Estimated by a model fitted to DFT

At the ML-r²SCAN+rVV10 level, BiFeO3(11-20) (R3c) covered by LaH2(110) (Fm-3m) (remark: this method failed a lab check: work of separation) shows a work of separation W_sep of 3.13 J m⁻².
According to ML-r²SCAN+rVV10, CoSn(10-10) (P6/mmm) covered by Mg(10-11) (P63/mmc) has a work of separation W_sep of 2.08 J m⁻².
According to ML-r²SCAN+rVV10, CaS(100) (Fm-3m) covered by TbMg(100) (Pm-3m) (remark: this method failed a lab check: work of separation) has a work of separation W_sep of 0.96 J m⁻².
At the ML-r²SCAN+rVV10 level, R-3c Zr3O(10-11) on P63/mmc Mo2GaC(0001) shows a work of separation W_sep of 3.68 J m⁻².